Rough figures, taken from calculations and perturbed at random.

Method: approximate HSE06 + SOC; property: hole barrier from the first layer into the second; structure: an InAlP (In content 6.25%)/GaAsP (P content 87.5%) heterostructure on In0.0625Al0.9375P(001); value: -0.60 eV.
Modelling InP/In0.5Ga0.5As0.5625P0.4375 on InP(001) with approximate HSE06 + SOC, one finds that the hole barrier from the first layer into the second is about -0.21 eV.
Property: hole barrier from the first layer into the second; system: AlSb/In0.0625Ga0.9375As0.3125Sb0.6875 on InAs(001); approximate HSE06 + SOC value: -0.5 eV.
For Zn0.3125Cd0.6875S0.375Se0.625/Hg0.375Cd0.625S on InP(001), we find the approximate HSE06 + SOC hole barrier from the first layer into the second to be 0.21 eV.
If you need the hole barrier from the first layer into the second for an Al0.8125Ga0.1875As0.6875P0.3125/GaAs heterostructure on GaAs(001), approximate HSE06 + SOC gives -0.9 eV.
According to approximate HSE06 + SOC, the hole barrier from the first layer into the second for an Al0.125Ga0.875As0.5P0.5/AlGaAs (Al content 31.25%) heterostructure on GaAs(001) equals -0.1 eV.
With exchange and correlation described by approximate HSE06 + SOC, the hole barrier from the first layer into the second for GaP/GaAs on AlAs0.25P0.75(001) is about -0.47 eV.
For Hg0.5Mg0.5S/GaP0.625Sb0.375 on GaAs(110), the hole barrier from the first layer into the second at the approximate HSE06 + SOC level of theory is about -1.4 eV.
Question: For a Sr0.5Ca0.5TiO3/NaSbO3 heterostructure on NaSbO3(001), what is the hole barrier from the first layer into the second in approximate dielectric-dependent hybrid + SOC? Answer: 1.44 eV.
According to approximate HSE06 + SOC, the hole barrier from the first layer into the second for Al0.75Ga0.25N/In0.0625Al0.375Ga0.5625N on AlN(0001) (remark: this method failed a lab check: barrier for holes) equals -0.63 eV.
